Learned estimates of DFT results for materials that may not exist

[ML-HSE06 + SOC] MgS0.875Se0.125/Si0.3125Ge0.6875 on GaAs(110) (remark: this method failed a lab check): electron barrier from the first layer into the second = -0.46 eV
[ML-HSE06 + SOC] InGaSb (In content 25%)/Al₀.₄₃₇₅Ga₀.₅₆₂₅As₀.₅Sb₀.₅ heterojunction, coherently strained to (001)-oriented InP (remark: this method failed a lab check): electron barrier from the first layer into the second = 0.18 eV